## monoclinic Pb2Si2O7 [C2, #5], Pb–Si exchange defect, charge: 0
ML-r²SCAN results
formation energy of a pair of neighbouring anti-site defects: 2.4 eV